Approximate values from a learned model for known or invented materials.

When ZnAl2O4 (100) on top of t-ZrO2 (001) is calculated with ML-r²SCAN+rVV10 with HSE06 band edges, the conduction-band offset (ZnAl2O4 minus ZrO2) is 0.30 eV.